Calculated results with some random noise added

Formula, Space group, System, Functional, Remark, Result
C-type scandium oxide, -, F–Al defect pair (FO–AlSc), approximate HSE06, -, "binding energy ((Al_Sc-F_O) (q = 0) formed from Al_Sc (q = 0) + F_O (q = 0), energy cost of separating the pair) 0.05 eV"
bromellite (beryllium oxide), -, beryllium divacancy (VBe–VBe), approximate HSE06, v_Be–v_Be can rearrange into a lower defect, "binding energy (neutral pair from neutral constituents, energy cost of separating the pair) 0.51 eV"
gallium nitride, -, vacancy–Sc defect pair (VGa–ScGa), approximate HSE06, Sc_Ga–v_Ga can rearrange into a lower defect, "binding energy ((Sc_Ga-V_Ga) (q = -1) formed from Sc_Ga (q = 0) + V_Ga (q = -1), energy cost of separating the pair) 0.27 eV"
zinc blende Si₀.₅Ge₀.₅, -, "H–F defect pair (Hᵢ–Fᵢ), ordered mixed crystal", approximate HSE06, F_i can rearrange into a lower defect, "binding energy (neutral pair from neutral constituents, energy cost of separating the pair) 1.83 eV"
aluminum nitride, -, Zn–Ca defect pair (ZnAl–CaAl), approximate HSE06, -, "binding energy ((Ca_Al-Zn_Al) (q = -1) formed from Ca_Al (q = 0) + Zn_Al (q = -1), energy cost of separating the pair) 0.29 eV"
monoclinic zirconia, -, Ga–F defect pair (GaZr–FO), approximate HSE06, -, "binding energy ((F_O-Ga_Zr) (q = 0) formed from F_O (q = +1) + Ga_Zr (q = -1), energy cost of separating the pair) 0.85 eV"
4H-silicon carbide, P6₃mc, silicon–carbon divacancy (VSi–VC), approximate HSE06, v_Si can rearrange into a lower defect, "binding energy ((V_C-V_Si) (q = -3) formed from V_C (q = 0) + V_Si (q = -3), energy cost of separating the pair) 3.44 eV"
tetragonal strontium titanate, I4/mcm, Sc–Mg defect pair (ScTi–MgTi), approximate HSE06, "sensitive to the host's soft mode; the perfect host can distort, which the reference lacks; Mg_Ti–Sc_Ti(-1) has rearranged away from the named sites; the host may rearrange around Mg_Ti–Sc_Ti(-1); the host may rearrange around Mg_Ti(0)", "binding energy ((Mg_Ti-Sc_Ti) (q = -1) formed from Mg_Ti (q = 0) + Sc_Ti (q = -1), energy cost of separating the pair) -0.21 eV"
cubic yttrium oxide, Ia3̄, N–Al defect pair (NO–AlY), approximate HSE06, -, "binding energy ((Al_Y-N_O) (q = +4) formed from Al_Y (q = 0) + N_O (q = +4), energy cost of separating the pair) 2.05 eV"
monoclinic hafnium oxide, P2₁/c, S–Al defect pair (SO–AlHf), approximate HSE06, a level of Al_Hf–S_O may be missing, "binding energy (neutral pair from neutral constituents, energy cost of separating the pair) 2.38 eV"
α-quartz SiO2, P3221, Al on Si's site next to interstitial F, approximate HSE06, Al_Si–F_i can rearrange into a lower defect; F_i(+1) can rearrange into a lower defect; F_i can rearrange into a lower defect, "binding energy ((Al_Si-Fᵢ) (q = +1) formed from Al_Si (q = 0) + Fᵢ (q = +1), energy cost of separating the pair) 1.3 eV"
Si2N2O, Cmc21, vacancy of N next to a vacancy of Si, approximate HSE06, v_N–v_Si can rearrange into a lower defect; v_N(0) can rearrange into a lower defect; v_N can rearrange into a lower defect; v_Si can rearrange into a lower defect, "binding energy (neutral pair from neutral constituents, energy cost of separating the pair) 4.74 eV"